Predictions of a model fitted to DFT for real and hypothetical materials (not calculations)

With ML-r2SCAN+rVV10, we obtain for the (001) surface of ZnIn2SnSb4 [I-42m] a surface formation energy of 0.65 J/m^2.
With ML-r²SCAN, we obtain for GaCo3Mg2 [P63/mmc, hexagonal] a bulk elastic modulus of 112 GPa.
Calculations on Zn4CrCu5 [R3m, rhombohedral] with ML-r²SCAN yield a shear modulus μ of 42.6 GPa.
With ML-r2SCAN+rVV10, we obtain for the TlRh6KB2(0001) surface [P6/mmm, hexagonal] an E_vac − EF of 2.83 eV.
With ML-r2SCAN+rVV10, we obtain for glassy La0.97B0.03O1.5 (remark: a learned potential made the glass) a formation energy of -3.63 eV atom⁻¹.
With ML-r²SCAN, we obtain for a single hafnium impurity atom in body-centered cubic tungsten an impurity solution energy relative to its pure element of -0.17 eV.
With ML-HSE06 + spin-orbit coupling, we obtain for the AlxGa1−xSb (x = 0.875)–AlxGa1−xSb (x = 0.1875) heterointerface, coherently strained to (110)-oriented InP (remark: this method failed a lab check) an electron barrier from Al0.875Ga0.125Sb into Al0.1875Ga0.8125Sb of 0.06 eV.
With ML-r²SCAN, we obtain for ZrZn2GeN4 [P21/c, monoclinic] a bulk elastic modulus of 172 GPa.
Calculations on the YGe3(021)/WS2(0001) interface with ML-r2SCAN+rVV10 (remark: this method failed a lab check) yield an interfacial work of separation of 0.34 J/m^2.
Calculations on Al3Sc(111) on CaTiO3(001) (orthorhombic perovskite structure) with ML-r2SCAN+rVV10 (remark: this method failed a lab check) yield an interfacial work of separation of 1.37 J/m^2.
With ML-r2SCAN+rVV10, we obtain for glassy Hf0.28Ga0.13Te0.46Se0.13 (remark: a learned potential made the glass) a formation energy of -0.68 eV atom⁻¹.
Calculations on Ni2Ge(001) deposited on N2O5(100) (Pnma) with ML-r2SCAN+rVV10 with HSE06 band edges (remark: this method failed a lab check) yield an Ec − EF at the interface of 0.98 eV.
With ML-r2SCAN+rVV10, we obtain for Li(110) on Ti-ended Ti2GaC(0001) (211 MAX structure) (remark: this method failed a lab check) an interfacial work of separation of 2.13 J/m^2.
With ML-r²SCAN, we obtain for RhSbAs [P21/c, monoclinic] an effective mass of holes of 0.33 m0.
Calculations on glassy SiAlOxNy (Si:Al = 60:40, O:N = 82:18) with ML-r2SCAN with HSE06's shift (remark: a learned potential made the glass; this method failed a lab check) yield a predicted Tauc bandgap Eg of 5.81 eV.
Calculations on Zr2Co8NiB2Ir2 [P4/mbm, tetragonal] with ML-r²SCAN yield a formation energy of -0.28 eV atom⁻¹.
With ML-r2SCAN+U, we obtain for Ir3CuBa2O12 [P-1, triclinic] a bulk elastic modulus of 101 GPa.
Calculations on amorphous B50Si38H12 at 1.946 g/cm³ with ML-r²SCAN (remark: a learned potential made the glass) yield an ε(0) of 14.8.
Calculations on LiLuF4 [I41/a] with ML-r2SCAN0 yield a high-frequency dielectric constant ε∞ of 2.15.
With ML-r2SCAN+U, we obtain for Cu and V on each other's sites in CuV2O4 [Fd-3m] (charge: 0) a formation energy of a close antisite pair of 1.09 eV.
With ML-r²SCAN, we obtain for the Co4Mg6NaO14(102) surface [I4/mmm, tetragonal] a surface formation energy of 1.44 J/m^2.
Calculations on the BaxSr1−xHfO3 (x = 0.5)–LaxY1−xScO3 (x = 0.5) heterointerface, coherently strained to (001)-oriented NdScO3 with an ML model of a dielectric-dependent hybrid + spin-orbit coupling (remark: this method failed a lab check) yield an electron barrier from Ba0.5Sr0.5HfO3 into La0.5Y0.5ScO3 of 0.79 eV.
Calculations on the Ti2Sc6Mg3B4N9(001) surface [Cmm2, orthorhombic] with ML-r²SCAN yield an E_vac − EF of 3.03 eV.
With ML-r2SCAN+rVV10 with HSE06 band edges, we obtain for W2C(101) deposited on CuAlS2(101) (remark: this method failed a lab check) an Ec − EF at the interface of 1.68 eV.